Estimated by a model fitted to DFT

compound & symmetry & system & theory & result \\
\hline
monoclinic HfO2 & P21/c & Al on Hf's site next to Si on O's site & estimated HSE06 hybrid DFT & binding energy E$_b$ for neutral pair from neutral constituents (> 0 is attractive) 4 eV \\
α-Al2O3 & R-3c & vacancy of Al next to interstitial O & ML-estimated HSE06 hybrid DFT & binding energy E$_b$ for V$_\text{Al}^{2-}$ + O$_\text{i}^{0}$ → (V$_\text{Al}$-O$_\text{i}$)$^{2-}$ (> 0 is attractive) 1.87 eV \\
wurtzite GaN & P63mc & Mn on Ga's site next to Ta on Ga's site & ML-HSE06 hybrid DFT & binding energy E$_b$ for neutral pair from neutral constituents (> 0 is attractive) 2.26 eV \\
4H-SiC & - & Co-Si pair (Co$_\text{Si}$–Si$_\text{C}$) & ML-HSE06 hybrid DFT & binding energy E$_b$ for Co$_\text{Si}^{2-}$ + Si$_\text{C}^{0}$ → (Co$_\text{Si}$-Si$_\text{C}$)$^{2-}$ (> 0 is attractive) 0.35 eV \\
alpha-quartz SiO2 & P3221 & Y on Si's site next to interstitial Cu & ML-HSE06 hybrid DFT & binding energy E$_b$ for Y$_\text{Si}^{-}$ + Cu$_\text{i}^{+}$ → (Y$_\text{Si}$-Cu$_\text{i}$)$^{0}$ (> 0 is attractive) 1.65 eV \\
InGaZnO$_4$ & P2/m & F interstitial defect paired with a vanadium interstitial defect, an ordered alloy & surrogate HSE06 hybrid DFT & binding energy E$_b$ for F$_\text{i}^{-}$ + vanadium$_\text{i}^{+}$ → (F$_\text{i}$-vanadium$_\text{i}$)$^{0}$ (> 0 is attractive) 0.87 eV \\